Machine-learning estimates, not calculations

We ran ML-predicted r2SCAN+rVV10 on a film of body-centered tetragonal In(110) on rhombohedral As(0001) and found that its work of separation W_sep is 0.5 J/m².